# Predictions of a model fitted to DFT for materials that may not exist (not calculations)

Q: What does ML-r2SCAN give for cubic Pr₃Nd₉Sc₂ZnIn [Fm3̄m, No. 225]?
A: The electrical resistivity at 300 K is 179 μΩ·cm.

Q: What does ML-r2SCAN give for Rb3RuO6 [R-3]?
A: The bare plasma frequency ω_pl is 0.45 eV.

Task: estimate the ML-r2SCAN result for amorphous Pt77Mg19Y4 oxide (remark: a learned potential made the glass).
Answer: ε_s 12.8

Q: What does ML-r2SCAN give for an amorphous SiO₂/HfO₂ stack with an oxide layer whose cations are 50% lead and 50% molybdenum (remark: a learned potential made the glass; this method failed a lab check; the HfO2 is largely crystalline)?
A: The ΔV_T is -0.608 V.

Task: estimate the ML-r²SCAN, quasi-harmonic to first order result for hexagonal yttrium nickel silicide (YNi₆Si₄) [P6̄m2, No. 187].
Answer: direction-averaged linear expansion coefficient α_L(300 K) computed with the r2SCAN functional 10.4 ppm/K

Task: estimate the ML-r²SCAN+rVV10 result for InScSeAs [P-3m1].
Answer: predicted band gap E_g 0.04 eV

Q: What does ML-r²SCAN+U on a learned potential's paths give for Tl migration by the vacancy mechanism in TlNiO3 [P21/c] (charge: 2, path: the easiest)?
A: The activation energy for migration is 1.63 eV.

Q: What does ML-r²SCAN+rVV10 with HSE06 band edges give for Sc(0001) on Y2Si2O7(111) (thortveitite structure)?
A: The Φ_Bn is 1.44 eV.

Task: estimate the ML-r²SCAN with HSE06 band edges result for Li on Sr's site in Ba3Sr21P8Se32 [Pbam] (in the growth that favours it most) (remark: further charges may be stable).
Answer: E_form (E_F at midgap) 0.32 eV

Q: What does ML-r2SCAN give for KTlBeF6 [P21/m]?
A: The hole effective mass is 10.5 m0.

Task: estimate the ML-r²SCAN+rVV10 result for amorphous Bi37Nb32N31 oxide (remark: a learned potential made the glass).
Answer: mass density ρ_m 5.99 g/cm3

Q: What does ML-r²SCAN+rVV10 give for Pnma YCuS2(100) on Pca21 ZrO2(110) (remark: this method failed a lab check)?
A: The interface separation energy is 1.24 J/m².

Q: What does ML-r²SCAN+rVV10 give for monolayer Bi2Te3 on IrTe2?
A: The unrelaxed separation energy per unit area is 0.31 J/m².

Q: What does ML-r2SCAN give for PbYBi3Si3O13 [P63]?
A: The hole effective mass is 3.5 m0.

Q: What does ML-r2SCAN give for Rb2KPd9Cu6 [P321]?
A: The electrical resistivity at 300 K is 13.9 μΩ·cm.

Q: What does ML-r²SCAN+rVV10 with HSE06 band edges give for the hexagonal hafnium(101̄0)/chalcopyrite silver aluminum telluride (101) interface (remark: this method failed a lab check)?
A: The Φ_Bn is 0.91 eV.

Task: estimate the ML-r²SCAN with HSE06 band edges result for the point defect V_Gd in rhombohedral gadolinium bismuth oxide (Gd₃BiO₆) [R3̄, No. 148] (in the growth that favours it most) (remark: further charges may be stable).
Answer: E_form (E_F at midgap) -0.70 eV

Task: estimate the ML-HSE06 result for rhombohedral terbium selenide (Tb₅Se₄) [R3̄m, No. 166] (remark: 4f levels left out).
Answer: predicted band gap E_g 0.00 eV

Task: estimate the ML-r2SCAN result for Rh on β-Ga2O3(100).
Answer: interfacial energy γ 2.51 J/m²

Task: estimate the ML-PBEsol result for rhombohedral Zn₃CoGe₂N₄ [R3̄m, No. 166].
Answer: compression modulus 149 GPa

Q: What does an ML model of a dielectric-dependent hybrid+SOC give for the potassium tantalate/SrₓPb₁₋ₓZrO₃ (x = 0.5) heterojunction on a (001) PbSn₀.₅Ti₀.₅O₃ substrate (remark: this method failed a lab check)?
A: The valence-band offset (KTaO₃ minus Sr₀.₅Pb₀.₅ZrO₃) is -1.06 eV.

Q: What does ML-r²SCAN+rVV10 with HSE06 band edges give for sodium(110) in contact with tantalum(V) nitride (110)?
A: The Φ_Bn is 0.02 eV.

Task: estimate the ML-HSE06+SOC result for the germanium/Al₀.₆₈₇₅Ga₀.₃₁₂₅P₀.₆₂₅Sb₀.₃₇₅ heterojunction on a (001) In₀.₂₅Ga₀.₇₅As substrate (remark: this method failed a lab check).
Answer: conduction-band offset (Al₀.₆₈₇₅Ga₀.₃₁₂₅P₀.₆₂₅Sb₀.₃₇₅ minus Ge) 0.19 eV

Q: What does ML-r²SCAN+rVV10 give for monoclinic Ba₆Sb₂PN [P2₁/c, No. 14]?
A: The electron effective mass m* is 0.51 m0.